In place of calculations or measurements, all entries below give a machine-learned model's estimate of what the named method would yield. Some random noise has been added.

The work of adhesion (energy per area to part the interface into relaxed surfaces, leaving the impurity where the energy is lower) obtained with ML-estimated r2SCAN+rVV10 for Cr(110) on rock salt-structured NbN(110) with nitrogen at an areal density of 8.3 nm^-2 between them (remark: this method has passed no lab check, and failed one on pairs that react) is about 2.9 J m⁻².
Checked the ML-estimated r2SCAN meta-GGA relaxed work of separation for the Sn(100)/litharge-structured SnO(001) interface after the addition of 7.7 chlorine atoms per square nanometre (remark: not checked against measurements) and got about 0.2 J m⁻².
The ML-estimated HSE06 hybrid DFT data give the binding energy (positive if they attract) (between neutral defects) for a Br–P defect pair (Br<sub>O</sub>–P<sub>O</sub>) in rhombohedral LaAlO<sub>3</sub> as 3.4 eV.
The ML-estimated HSE06 hybrid DFT functional places the sequential binding energy (energy with which the preformed neutral cluster holds one further neutral interstitial) for a vacant site bordered by four B in substitutional positions in diamond-cubic Ge (Fd-3m) with interstitial vanadium attached at 4.1 eV.
Q: What is the ML-estimated HSE06 hybrid DFT total binding energy for the BiBeV complex in Si (remark: all defects neutral)? A: about 3.8 eV.
The entry for one palladium atom in an interstitial position added to a cluster of two Bi substituted next to a vacancy in Ge (remark: all defects neutral) records the ML-estimated HSE06 hybrid DFT interstitial-to-cluster binding energy as 1.7 eV.
Applied to RuAl(110) in contact with Mg-terminated cubic perovskite-structured KMgF$_3$(001) across an interface containing 1/3 ML of chlorine (remark: this method failed a lab check: a work of adhesion's change between two substrates), ML-estimated r2SCAN+rVV10 gives the relaxed adhesion energy (work per area to split the interface, minimized over which surface keeps the impurity) as about 0.2 J m⁻².
We report the ML-estimated HSE06 hybrid DFT binding energy (positive if they attract) (between neutral defects) for the complex formed by a F dopant on a C site and a Cr interstitial (F_C–Cr_i) in 4H-SiC as about 3.0 eV.
When the Y (hcp)/Si(110) interface with tin on the Si sublattice (remark: an idealized interface) is treated with ML-estimated r2SCAN meta-GGA, the segregation energy per atom (most stable interface position minus a position inside the semiconductor) is about -1.0 eV.
